Na2Nb14Pb3O39 [R-3m]
functional: ML-DFT (r2SCAN)
splitting between the lowest and second-lowest conduction bands: 0.03 eV

monoclinic CsTlSnTe₂ (cesium thallium tin telluride) [#12]
functional: ML-r2SCAN+rVV10 shifted to the HSE06 gap
ideal solar cell efficiency η (thickness L = 0.5 μm, direct absorption): 24.0 %

orthorhombic Si₂O₃(SO₄) [#31]
functional: ML-r2SCAN+rVV10 and r2SCAN
maximum e33 over all directions: 0.26 C m⁻²

triclinic H₂₉C₂₆SN₃O₄ [#2]
functional: ML-r2SCAN+rVV10 shifted to the HSE06 gap
ideal solar cell efficiency η (thickness L = 0.5 μm, direct absorption): 4.5 %

tetragonal RhFe₃Ge₂ (rhodium iron germanide) [#123]
functional: ML-DFT (r2SCAN)
C13: 129 GPa

orthorhombic La₅Y₅Ti₂Co₆Rh₆ [#43]
functional: ML-DFT (r2SCAN)
CIE L*: 78.6

VMgIr2 [P4/mmm]
functional: ML-DFT (r2SCAN)
cohesive energy of the solid: 5.69 eV atom⁻¹

La7Y7Pt6 [P4/mmm]
functional: ML-DFT (r2SCAN)
atomic volume: 28.3 Å³/atom

orthorhombic CsPuGeO₆ [#74]
functional: ML-DFT (r2SCAN)
effective hole mass for density of states calculations: 5.4 mₑ

BaTb2Se4 [Pnma], (001) surface, from the bulk band edges
functional: ML-hybrid DFT (HSE06)
remark: 4f levels left out
EA: 3.67 eV

BeGeS3 [P21/c]
functional: ML-r2SCAN+rVV10
dE_g/dP: -84 meV/GPa

triclinic KScGeCl₆ [#1]
functional: ML-r2SCAN+rVV10 shifted to the HSE06 gap
long-wavelength birefringence: 0.081